These calculated values have been blurred a little, so none is exact.

The short answer is that the approximate r²SCAN segregation energy from bulk In0.5Ga0.5P for C in place of As or P at the interface of In0.5Ga0.5P on GaAs(001) (1.56×10¹⁴ per cm²) is -0.13 eV.
The approximate HSE06 + SOC number for the E_v(Cd0.625Mg0.375S) - E_v(Ge) of the interface of CdxMg1−xS (x = 0.625) with Ge (substrate: Ge(110)) is -2.23 eV.
This section concerns crystalline V3Al on amorphous HfSiO4 with 4.5 O/nm² between them (remark: a learned potential made the glass), whose ideal work of separation with unrelaxed surfaces in approximate r²SCAN is 1.92 J/m^2.
The p-type Schottky barrier for CrB on GaN(10-10) (remark: this method failed its lab check), according to approximate r²SCAN with HSE06 band edges, is 2.24 eV.
Approximate r²SCAN | Be in place of Al or Ga at the interface of Al0.5Ga0.5As on GaAs(001) (1.56×10¹⁴ per cm²) | segregation energy from bulk GaAs | -0.03 eV
The value we adopt for the approximate HSE E_c − ε(0/−1) of a Mg–Hf defect pair (Mg_{Al}–Hf_{Al}) in w-AlN is 0.03 eV.
[approximate r²SCAN] The E_mig for 3D diffusion for vanadium migration by the vacancy mechanism in ZrN (Fm-3m, rock-salt, on Zr's site, paired with a vacancy of Zr) (remark: The lowest form has the vacancy as far from the guest as the definition allows, so they may repel, and be kept together only by the definition) is 4.13 eV.
For the E_c(HfSe2) - E_c(MgH2) for trigonal HfSe2(0001)/tetragonal MgH2(110), the approximate r²SCAN+rVV10 with HSE06 band edges value is about -2.17 eV.
Estimated work of separation without relaxation for ML SnSe2 supported on Tl(10-10) (approximate r²SCAN+rVV10): about 0.6 J/m^2.
In the approximate r²SCAN description of Au on Si's site next to Ge on Si's site in diamond cubic Si (Fd-3m), the complex binding energy (Au_{Si}⁺¹ + Ge_{Si}⁰ -> (Au_{Si}-Ge_{Si})⁺¹, positive = bound) is about 0.19 eV.
The approximate HSE06 + SOC value of the E_c(AlP) - E_c(Zn0.875Mg0.125S0.9375Te0.0625) for the interface of Zn0.875Mg0.125S0.9375Te0.0625 with AlP (substrate: AlP(110)) (remark: this method failed a lab check: barrier for electrons) is about -0.19 eV.
